Estimates, from a fitted model

Columns: ML-estimated Poisson's ratio; ML-estimated enthalpy of formation [eV/atom]; ML-estimated thermal conductivity κ [W/(m K)]; ML-estimated atomic volume [Å³]; ML-estimated bulk modulus [GPa]
NbCd3Ni3: 0.32, -0.11, 28.9, 15.75, 123
B0.05Cu0.95Au3: 0.40, 0.00, 112, 15.72, 165
Pr3Mn2C2N3: 0.28, -0.94, 3.80, 14.59, 125
CrCoPd: 0.30, -0.01, 25.1, 12.99, 171
Rb0.96Na0.04B5.67: 0.18, -0.14, 34.4, 11.21, 126
Ca2SeNCl5: 0.30, -1.67, 0.92, 25.4, 22.5
Ca0.69La0.31FeAs2: 0.24, -0.78, 1.67, 19.54, 73
Nb0.94Ta0.06C0.964: 0.22, -0.73, 53, 11.07, 303
In0.95Al0.05As: 0.29, -0.30, 10.4, 27.6, 60
MnSi2: 0.20, -0.28, 10.3, 12.21, 152
Ca5As3: 0.22, -1.24, 2.14, 26.7, 47.9
Zr3SiC2: 0.21, -1.01, 27.8, 14.82, 174
SrNiGa4: 0.26, -0.46, 30.3, 18.61, 70
GeMo: 0.25, -0.20, 10.3, 15.20, 197
hexagonal Ti3Si0.8Ge0.2C2 (P63/mmc, #194): 0.20, -0.90, 35.1, 12.03, 180
ZrFe3: 0.29, -0.19, 16.2, 14.02, 138
Br3N: 0.27, 0.20, 1.33, 29.6, 8.0
monoclinic K3FeF6 (P21/c, #14): 0.30, -2.91, 2.12, 16.29, 37.6
In0.5Sn4Au0.5: 0.37, -0.08, 18.5, 26.0, 54
Zr0.92Ni2Sn2.08: 0.33, -0.50, 20.1, 17.30, 128
SbH10C4I7: 0.29, -0.09, 1.32, 21.6, 8.7
Cs4Zr3Te16: 0.26, -0.86, 0.94, 37.7, 20.0
Cu2Ga0.24Ge0.76Se3: 0.29, -0.33, 1.70, 21.6, 56
RbEu2F5: 0.29, -3.81, 1.67, 18.26, 47.0